material=Co3BS3H3 (space group P63/m), property=ML-estimated lattice constant a, value=15.31 Å
material=NbC2N3 (space group Fm-3m), property=ML-estimated lattice constant a, value=5.079 Å
material=Tm2.95Ni2In3.05 (space group I4/mcm), property=ML-estimated lattice constant a, value=7.07 Å